These calculated values have been blurred a little, so none is exact

When Zn_int carrying total charge +2 in Si [Fd-3m] (diamond-cubic) is calculated with approximate r2SCAN, the migration barrier (in all three dimensions) is 0.4 eV. We ran approximate HSE06 on an oxygen vacancy beside aluminum in place of one hafnium atom in monoclinic HfO2 [P21/c] and found that its association energy for Al_Hf(-1) + v_O(0) → Al_Hf–v_O(-1) is 0.29 eV. When As on Si's site next to Cl on C's site in 4H-SiC is calculated with approximate HSE06, the binding energy of the neutral pair is 2.03 eV. We ran approximate HSE06 on In on Ga's site next to In on Ga's site in β-Ga2O3 [C2/m] and found that its binding energy for all-neutral constituents is -0.01 eV. When C on O's site in HfZrO4 [Pc] (an ordered alloy) is calculated with approximate HSE06 (remark: the host may rearrange around C_O(+6); C_O(+6) may not be converged; the host may rearrange around C_O(+4)), the ε(+6/+4) − E_V is 2.24 eV. We ran approximate HSE06 on a complex of magnesium on the zirconium site and scandium on the zirconium site in monoclinic ZrO2 (remark: the host may rearrange around Mg_Zr–Sc_Zr(0); the host may rearrange around Mg_Zr(+1)) and found that its binding energy (attraction positive) for Mg_Zr(+1) + Sc_Zr(-1) → Mg_Zr–Sc_Zr(0) is 0.83 eV. We ran approximate HSE06 on a Mg_Si substitution next to a K interstitial in α-quartz SiO2 and found that its binding energy associated with Mg_Si(-1) + K_i(+1) → Mg_Si–K_i(0) is 1.46 eV. When substitutional Si on the Al site as a nearest neighbour of Y at a site normally held by Al in α-Al2O3 is calculated with approximate HSE06, the binding energy in the neutral charge state is 0.67 eV. We ran approximate r2SCAN on B on the Ga site paired with a Ga vacancy in the -3 charge state in wurtzite GaN and found that its migration energy (in all three dimensions) is 1.95 eV. We ran approximate HSE06 on Ti substituting for Al next to C substituting for N in wurtzite AlN [P63mc] and found that its binding energy (Fermi level at mid-gap) is 1.24 eV.